Neural-network predictions for possibly hypothetical materials (not simulated directly)

1. β-Al0.5Ga1.5O3/β-Al1.25In0.5Ga0.25O3 on β-AlGaO3(001): an ML model of a dielectric-dependent hybrid + spin-orbit coupling (remark: this method failed a lab check) conduction-band offset (β-Al1.25In0.5Ga0.25O3 minus β-Al0.5Ga1.5O3) -0.06 eV
2. monoclinic Au2GaTe3 (No. 9): ML-DFT-r2SCAN plasma frequency 2.66 eV
3. monolayer InSe on IrTe2: ML-r2SCAN+rVV10 work of adhesion W_adh for rigid separation 0.28 J m-2
4. monoclinic H20C15N8O4 (No. 11): ML-DFT-r2SCAN static dielectric constant κ 4.18